crystal  space group  case  method  result
tetragonal LaCuIn5  P4/mmm  -  ML-DFT (r2SCAN)  plasma frequency 5.58 eV
tetragonal Co3CrN4  I-42m  (101) facet  ML-DFT (r2SCAN)  surface energy 1.54 J/m²